Estimated by a model fitted to DFT

Q: What does surrogate HSE06 give for a Br dopant on an O site next to an In dopant on a Zn site in ZnO?
A: The pair binding energy (Br_O⁺ + In_Zn⁺ → (Br_O–In_Zn)²⁺, positive = bound) is -0.75 eV.